Rough figures, taken from calculations and perturbed at random

Within approximate HSE, Si on C's site next to interstitial N in 4H-SiC (space group P63mc) (remark: Si_C–N_i can rearrange into a lower defect; N_i can rearrange into a lower defect) is found to have a binding energy (positive if they attract) (Fermi level at mid-gap) of 0.9 eV. The complex formed by the C interstitial and a substitutional Bi dopant in Si was studied in approximate HSE, where its binding energy (positive if they attract) (Bi_Si(+1) + C_i(0) → Bi_Si–C_i(+1)) equals -0.2 eV. The complex formed by Zn replacing Ga and As replacing N in GaN was studied in approximate HSE (remark: As_N–Zn_Ga can rearrange into a lower defect), where its binding energy (positive if they attract) (As_N(+1) + Zn_Ga(-1) → As_N–Zn_Ga(0)) equals 0.8 eV. The complex formed by Sc replacing Hf and Mg replacing Hf in baddeleyite-type HfO2 was studied in approximate HSE, where its binding energy (positive if they attract) (Mg_Hf(-2) + Sc_Hf(-1) → Mg_Hf–Sc_Hf(-3)) equals -0.39 eV.